MgSm6S8 in No. 225 by ML-r²SCAN → resistivity at 300 K 26 μΩ cm
a-Pb27.4Al10.6Ti6.2O55.8 by ML-r2SCAN with HSE06's shift (remark: a learned potential made the glass; this method failed a lab check) → predicted Tauc gap 3.1 eV
Na2Ge2S5 in No. 15 by ML-r²SCAN → electronic permittivity by r2SCAN 4.3
NpK2O2Cl4 in No. 12 by ML-r2SCAN+rVV10 → predicted band gap 1.7 eV
K4Pu3PaIn2S9 in P1, (-111) surface by ML-r2SCAN+rVV10 → ionization potential 3.4 eV
Ti11NbZnC10 in Fm-3m by ML-r²SCAN → mean linear thermal expansion at 300 K 6 ppm/K
FeZn3O4 in No. 38 by ML-r2SCAN+U → shear modulus 36 GPa
Mn8NiGe10RuSe6 in No. 139 by ML-r2SCAN, from the Fermi surface → mean plasma frequency 2.5 eV